Machine-learning estimates, not calculations

Compound & Space group & System & Theory & Remark & Result \\
\hline
InGaZnO4 & P2/m & nearest-neighbour pair of the H_i defect and Te substituting for O, an ordered alloy & ML-predicted HSE06 & - & binding energy of the +5 complex -1 eV \\
α-Al2O3 & R-3c & substitutional La on the Al sublattice paired with a Mo atom occupying an Al site & surrogate HSE06 & - & equilibrium binding energy at the valence band's top -0.71 eV \\
zinc-blende GaAs & F-43m & Ag in place of one Ga atom paired with a N atom at an interstitial site & estimated HSE06 & - & binding energy (positive if they attract) (Ag_Ga(-1) + N_i(0) → Ag_Ga–N_i(-1)) 0.79 eV \\
zinc-blende AlAs & - & Zn(i) carrying total charge 0 & ML-r2SCAN & - & migration barrier 0.85 eV \\
baddeleyite (ZrO2) & - & nearest-neighbor pair of a Ni_i interstitial and Te substituting for O & estimated HSE06 & - & pair binding energy at total charge -1 0.78 eV \\
alpha-quartz SiO2 & P3221 & carbon at an oxygen site next to interstitial oxygen & surrogate HSE06 & shallow levels aren't counted & transition level above valence band (+2/+1) 1.81 eV \\
BAs & - & Hf_B–V_B pair in the -2 charge state, zinc-blende & estimated r2SCAN & - & energy barrier for diffusion (excluding formation) 3.72 eV \\
wurtzite BeO & P63mc & 1NN complex of W substituting for Be with a vacancy on the O sublattice & ML-predicted HSE06 & shallow levels aren't counted & transition level for +2/+1 relative to the VBM 4.72 eV \\
β-Si3N4 & - & Fe interstitial beside a vacant Si site & surrogate HSE06 & - & binding energy for v_Si(-3) + Fe_i(+1) → v_Si–Fe_i(-2) 4.83 eV \\
cubic CdTe & - & Ga on Te's site next to Y on Cd's site & ML-estimated HSE06 & shallow levels aren't counted & location of ε(+2/+1) above the valence band edge 0.05 eV \\
zinc-blende GaSb & F-43m & Al on Ga's site next to W on Ga's site & estimated HSE06 & shallow levels aren't counted & transition level above valence band (0/-1) 0.73 eV \\
alpha-GaN & - & phosphorus replacing a nitrogen atom paired with tin on the gallium site & surrogate HSE06 & - & Fermi-level-dependent binding energy at the conduction band's bottom -0.06 eV \\
monoclinic HfO2 & - & beryllium in place of one hafnium atom paired with niobium at a hafnium site & surrogate HSE06 & - & association energy for Be_Hf(-2) + Nb_Hf(0) → Be_Hf–Nb_Hf(-2) 0.22 eV \\
wurtzite AlN & - & Cd on the Al sublattice with a single Li atom replacing Al as its nearest neighbour & ML-HSE06 & shallow levels aren't counted & transition level above valence band (0/-1) 1.09 eV \\
hexagonal La2O3 & - & Zn on La's site next to interstitial Cu & estimated HSE06 & - & binding energy (positive if they attract) (Zn_La(-1) + Cu_i(+1) → Zn_La–Cu_i(0)) 0.89 eV \\
bixbyite In2O3 & - & I_O with a neighbouring V_O [+1] & estimated r2SCAN & - & rate-limiting migration barrier 2.93 eV \\
4H-silicon carbide & No. 186 & complex of an interstitial Be atom and vanadium replacing Si & surrogate DFT-HSE06 & - & pairing energy for vanadium(Si) (q = -1) + Be(i) (q = 0) → (vanadium(Si)-Be(i)) (q = -1) (positive = bound) 0.97 eV \\
β-Ga2O3 & - & Sc_Ga-Ga_i complex & ML-estimated HSE06 & - & complex binding energy for total charge +3 0.37 eV \\
Sc2O3 & Ia-3 & F interstitial in the -1 charge state, bixbyite & ML-estimated HSE06 & - & migration energy 1.39 eV \\
zinc-blende BN & - & C_N-Fe_i pair & ML-HSE06 & shallow levels aren't counted & thermodynamic 0/-1 level above the valence band 5.25 eV \\
rutile TiO2 & - & nearest-neighbour configuration of one Be atom in place of a host Ti atom and one As atom in place of a host O atom & estimated HSE06 & - & binding energy of the complex formed via As_O(+7) + Be_Ti(-2) → As_O–Be_Ti(+5) 2.56 eV \\
wurtzite ZnO & P63mc & aluminum atom occupying a zinc site paired with titanium substituting for zinc & ML-HSE06 & - & stabilization energy of the pair in Al_Zn(+1) + Ti_Zn(+1) → Al_Zn–Ti_Zn(+2) -0.54 eV \\
HfZrO4 & Pc & complex of a Ga_Hf substitution and an oxygen interstitial, an ordered alloy & estimated HSE06 & shallow levels aren't counted & +2/+1 ionization level above the VBM 0.65 eV \\
zinc-blende ZnTe & - & Te-site Se with an adjacent Te vacancy in charge state 0 & ML-HSE06 & - & kinetic barrier to long-range diffusion 2.05 eV \\